Estimated by a model fitted to DFT

surrogate r2SCAN+rVV10 predicts that Pnma ZrGe(001) on I4/mmm La2O2Te(101) (remark: this method failed a lab check: work of separation) has an interface separation energy of 1 J m⁻². surrogate r2SCAN+rVV10 predicts that hexagonal YSi₂ (112̄0)/trigonal Mg₃Sb₂ (101̄1) (remark: this method failed a lab check: work of separation) has an interface separation energy of 0.78 J m⁻². surrogate r2SCAN+rVV10 predicts that cubic SrMg (111)/face-centered cubic Pt (100) has an interface separation energy of 4.14 J m⁻². surrogate r2SCAN+rVV10 predicts that the Ca (001)/GeO₂ (101) (rutile type) interface (remark: this method failed a lab check: a work of adhesion's change between two substrates) has a work of interfacial separation per unit area of 3.62 J m⁻².